{"compound": "MgN2F4", "space_group": "C2/m", "method": "ML-r2SCAN+U+rVV10 and HSE06", "static dielectric constant": 3.69}
{"compound": "AgZnCrF6", "space_group": "P-31c", "method": "ML-r2SCAN+U and HSE06", "static dielectric constant": 5.85}
{"compound": "Ni2MnO4 (nickel manganese oxide)", "space_group": "Cmmm", "method": "ML-r2SCAN+rVV10", "static dielectric constant": 11.0}
{"compound": "YMnO2(BO3)", "space_group": "P212121", "method": "ML-r2SCAN+U and HSE06", "static dielectric constant": 12.7}
{"compound": "TaNbCoO6 (tantalum niobium cobalt oxide)", "space_group": "Pmmm", "method": "ML-r2SCAN and HSE06", "static dielectric constant": 65.0}
{"compound": "FeAsO4·H2O", "space_group": "C2/c", "method": "ML-r2SCAN+U and HSE06", "static dielectric constant": 9.7}
{"compound": "MgSc2HfS6 (magnesium scandium hafnium sulfide)", "space_group": "R3", "method": "ML-HSEsol", "static dielectric constant": 18.7}
{"compound": "RbZnMoCl7O4", "space_group": "F222", "method": "ML-r²SCAN", "static dielectric constant": 5.51}
{"compound": "Ba2ZnP2 (barium zinc phosphide)", "space_group": "Ibam", "method": "ML-HSE06+D3", "static dielectric constant": 20.5}
{"compound": "Ga4As3PO16", "space_group": "C2/m", "method": "ML-r²SCAN", "static dielectric constant": 10.1}
{"compound": "Ba3BN3", "space_group": "P4/mmm", "method": "ML-r²SCAN", "static dielectric constant": 34.4}
{"compound": "Li2Y6Sc2AuClO22", "space_group": "P-1", "method": "ML-r2SCANh", "static dielectric constant": 13.9}
{"compound": "Ca2AlTiSi2O9F", "space_group": "P1", "method": "ML-r²SCAN", "static dielectric constant": 13.4}
{"compound": "SOF2", "space_group": "P21", "method": "ML-r2SCAN and r2SCAN+rVV10", "static dielectric constant": 4.04}
{"compound": "Rb9Pt2C4I5", "space_group": "C2/m", "method": "ML-r2SCAN and r2SCAN+rVV10", "static dielectric constant": 7.0}
{"compound": "Ra2GeO4", "space_group": "Pnma", "method": "ML-r²SCAN", "static dielectric constant": 17.4}
{"compound": "Rb2Ti12O25 (rubidium titanium oxide)", "space_group": "P1", "method": "ML-HSE06", "static dielectric constant": 31.2}
{"compound": "Ca3Al2Ge3O12", "space_group": "Ia-3d", "method": "ML-r2SCANh", "static dielectric constant": 9.0}
{"compound": "ordered BSe0.9375S0.0625", "space_group": "Cm", "method": "ML-r2SCAN and r2SCAN+rVV10", "static dielectric constant": 7.2}
{"compound": "Ga6Si3Se2S", "space_group": "C2", "method": "ML-r2SCAN and r2SCAN+rVV10", "static dielectric constant": 13.4}
{"compound": "LiMgScTeO6", "space_group": "P1", "method": "ML-r2SCAN and HSE06", "static dielectric constant": 13.1}
{"compound": "KScTi2O6", "space_group": "R-3", "method": "ML-PBE0", "static dielectric constant": 16.8}
{"compound": "Sr2RhTaO6 (strontium rhodium tantalum oxide)", "space_group": "P63/mmc", "method": "ML-r²SCAN", "static dielectric constant": 25.5}
{"compound": "ordered Mg0.25Cd0.75Se", "space_group": "I-42m", "method": "ML-HSEsol", "static dielectric constant": 8.6}
{"compound": "GaSbSe3", "space_group": "R3m", "method": "ML-HSE06", "static dielectric constant": 47.2}
{"compound": "GaSb2 (gallium antimonide)", "space_group": "P21", "method": "ML-r2SCAN and r2SCAN+rVV10", "static dielectric constant": 17.1}
{"compound": "K2RuO3", "space_group": "Pnma", "method": "ML-r²SCAN", "static dielectric constant": 8.5}
{"compound": "Ba2Si3O8", "space_group": "C2/m", "method": "ML-r2SCAN+U and HSE06", "static dielectric constant": 10.5}
{"compound": "AcBO3", "space_group": "P-1", "method": "ML-PBE0", "static dielectric constant": 13.2}
{"compound": "LaMg3N3", "space_group": "P-6m2", "method": "ML-r²SCAN", "static dielectric constant": 25.1}
{"compound": "Y3Cd4Sb4P3O26", "space_group": "I-42m", "method": "ML-r²SCAN", "static dielectric constant": 13.3}
{"compound": "NaCrGe2O6", "space_group": "C2/c", "method": "ML-r2SCAN+U and HSE06", "static dielectric constant": 8.4}